crystal	symmetry	case	theory	remark	result
PtCOI2	C2/c	B on C's site	an ML model of the study of a defect (r²SCAN+rVV10, against HSE06's band edges, with one trapped carrier's self-interaction removed)	further charges may be stable	defect formation energy (DFE) with E_F at the center of the band gap, under defect-favoring growth conditions 2.48 eV
Ac4In2SnS10	Cc, no. 9	Ac monovacancy, Δμ at the growth limit of lowest defect ΔH_f	ML-r²SCAN+rVV10 with HSE06 band edges	further charges may be stable	defect formation enthalpy with the Fermi energy at midgap 0.91 eV
ScSb3Te6	R-3m, no. 166	N-on-Sb substitution	an ML model of the study of a defect (r²SCAN+rVV10, against HSE06's band edges)	further charges may be stable	defect formation energy (DFE) with E_F at the center of the band gap, under defect-favoring growth conditions 3.00 eV
ordered Ga0.25Al0.75N	Pmn2_1, no. 31	Ga monovacancy, Δμ at the growth limit of lowest defect ΔH_f	ML-r²SCAN with HSE06 band edges	further charges may be stable	defect formation enthalpy with the Fermi energy at midgap 6.79 eV
Ga2Bi2As2O9	Pbam, no. 55	Ga antisite on the As site, Δμ at the growth limit of lowest defect ΔH_f	ML-r²SCAN with HSE06 band edges	further charges may be stable	defect formation enthalpy with the Fermi energy at midgap 1.34 eV
Ag2HgGeTe3Se	Cm	Se vacancy, in the growth that favours it most	ML-r²SCAN+rVV10 with HSE06 band edges	further charges may be stable	defect formation enthalpy with the Fermi energy at midgap 1.30 eV
Rb2Cu2HfSe4	P4_2/mcm, no. 132	H at an interstitial site	an ML model of the study of a defect (r²SCAN, against HSE06's band edges, with one trapped carrier's self-interaction removed)	further charges may be stable	defect formation energy (DFE) with E_F at the center of the band gap, under defect-favoring growth conditions 1.94 eV
CsBe4As3	R-3m, no. 166	F at an interstitial site	an ML model of the study of a defect (r²SCAN+rVV10, against HSE06's band edges)	further charges may be stable	defect formation energy (DFE) with E_F at the center of the band gap, under defect-favoring growth conditions 1.61 eV
CsSmSiS4	P212121	Ba on Cs's site, in the growth that favours it most	ML-r²SCAN+rVV10 with HSE06 band edges	further charges may be stable	defect formation enthalpy with the Fermi energy at midgap 0.33 eV
GaTeI	P2_1/c, no. 14	F-on-Te substitution	an ML model of the study of a defect (r²SCAN+rVV10, against HSE06's band edges, with one trapped carrier's self-interaction removed)	further charges may be stable	defect formation energy (DFE) with E_F at the center of the band gap, under defect-favoring growth conditions 1.57 eV
Ba3Nb6Ti4O26	P-62m, no. 189	Ba monovacancy, Δμ at the growth limit of lowest defect ΔH_f	ML-r²SCAN with HSE06 band edges	further charges may be stable	defect formation enthalpy with the Fermi energy at midgap 1.83 eV
Sr2VN3	C2/c, no. 15	Mo-on-vanadium substitution, Δμ at the growth limit of lowest defect ΔH_f	ML-r²SCAN with HSE06 band edges	further charges may be stable	defect formation enthalpy with the Fermi energy at midgap -0.75 eV